amorphous Si:H (76 at.% Si and 24 at.% H, density 2.019 g/cm³); ML-r²SCAN+rVV10 (remark: a learned potential made the glass); per-atom formation energy: 0.23 eV per atom
amorphous MoSi (atomic ratio Mo:Si = 11:89, density 2.250 g/cm³); ML-r²SCAN+rVV10 (remark: a learned potential made the glass); per-atom formation energy: 0.23 eV per atom
amorphous Ga$_{32.3}$Zn$_{9.6}$O$_{58.1}$; ML-r²SCAN+rVV10 (remark: a learned potential made the glass); per-atom formation energy: -1.92 eV per atom
amorphous Al49Mg24Zr16Si11 oxide; ML-r²SCAN+rVV10 (remark: a learned potential made the glass); per-atom formation energy: -3.21 eV per atom
amorphous SnS (atomic ratio Sn:S = 11:89); ML-r²SCAN+rVV10 (remark: a learned potential made the glass); per-atom formation energy: -0.03 eV per atom
amorphous Si79Zr21 oxynitride with 39% N; ML-r²SCAN+rVV10 (remark: a learned potential made the glass); per-atom formation energy: -2.27 eV per atom
amorphous W66Al34 oxide; ML-r²SCAN+rVV10 (remark: a learned potential made the glass); per-atom formation energy: -2.47 eV per atom
amorphous Hf$_{30.2}$La$_{2.7}$Si$_{1.4}$O$_{62.4}$N$_{3.3}$; ML-r²SCAN+rVV10 (remark: a learned potential made the glass); per-atom formation energy: -3.61 eV per atom
amorphous GaSbTeSe (atomic ratio Ga:Sb:Te:Se = 7:23:10:60); ML-r²SCAN+rVV10 (remark: a learned potential made the glass); per-atom formation energy: -0.17 eV per atom
amorphous Y49Sr39La12 oxide; ML-r²SCAN+rVV10 (remark: a learned potential made the glass); per-atom formation energy: -3.47 eV per atom
amorphous Mg35Ta23Ba22Zr20 oxide; ML-r²SCAN+rVV10 (remark: a learned potential made the glass); per-atom formation energy: -3.22 eV per atom
amorphous NiBN (atomic ratio Ni:B:N = 8:16:76); ML-DFT (r2SCAN) (remark: a learned potential made the glass); per-atom formation energy: -0.36 eV per atom
amorphous As33Se42S25; ML-r²SCAN+rVV10 (remark: a learned potential made the glass); per-atom formation energy: -0.02 eV per atom
amorphous CaTiY (atomic ratio Ca:Ti:Y = 67:25:8); ML-DFT (r2SCAN) (remark: a learned potential made the glass); per-atom formation energy: 0.21 eV per atom
amorphous Se88B6Mo6; ML-DFT (r2SCAN) (remark: a learned potential made the glass); per-atom formation energy: -0.07 eV per atom
amorphous SiAsTe (atomic ratio Si:As:Te = 14:56:30); ML-r²SCAN+rVV10 (remark: a learned potential made the glass); per-atom formation energy: 0.08 eV per atom